Estimates for ideal, clean interfaces

Fm3̄m CoSi₂(110) on Cmcm ScSi(010) | ML-estimated r2SCAN+rVV10 | work of separation (WoS) 2.57 J/m^2
Pm-3m TbMg(100) on Pm-3n Nb3Au(100) | ML-estimated r2SCAN+rVV10 | work of separation (WoS) 3.4 J/m^2
I4/mcm Mo₅Si₃(100) on P4₂/mnm MgSb₂O₆(100) | ML-estimated r2SCAN+rVV10 (remark: this method failed a lab check: work of separation) | work of separation (WoS) 3.35 J/m^2
P6₃/mmc AlTi₄N₃(0001) on Pcca BiGaO₃(100) | ML-estimated r2SCAN+rVV10 (remark: this method failed a lab check: work of separation) | work of separation (WoS) 4.24 J/m^2
Imma BaAg₂(011) on P6/mmm TiB₂(101̄2) | ML-estimated r2SCAN+rVV10 | work of separation (WoS) 1.93 J/m^2
Fm3̄m InTe(100) on Ia3̄ Sc₂O₃(100) | ML-estimated r2SCAN+rVV10 (remark: this method failed a lab check: work of separation) | work of separation (WoS) 0.85 J/m^2
P6₃/mmc Ti₂AlN(0001) on P6₂22 NbGe₂(101̄1) | ML-estimated r2SCAN+rVV10 | work of separation (WoS) 4.01 J/m^2
Im3̄m Nb(100) on P6₃/mmc Os(101̄0) | ML-estimated r2SCAN+rVV10 | work of separation (WoS) 5.59 J/m^2